Estimates for ideal, clean interfaces

ML-predicted r2SCAN+rVV10 run on Ni(001) on MoSi-ended Mo3Si(001) (A15 structure) (remark: this method has passed no lab check, and failed one on pairs that react) finished: work of separation (WoS) = 4.64 J/m²
ML-predicted r2SCAN+rVV10 run on Fm-3m Pt(100) on P63/mmc Mg(0001) finished: work of interfacial separation = 4.51 J/m²